Estimated by a model fitted to DFT

Q: What does surrogate HSE06 give for B on La's site next to Mg on Al's site in rhombohedral LaAlO3 [R-3c]?
A: The E_bind (> 0 is attractive) for B_La^{0} + Mg_Al^{-} -> (B_La-Mg_Al)^{-} is 0.43 eV.

Task: estimate the surrogate HSE06 result for a nearest-neighbor Sr_Al–N_O pair in alpha-Al2O3 [R-3c] (remark: shallow levels aren't counted).
Answer: E(3+/2+) - E_VBM 0.59 eV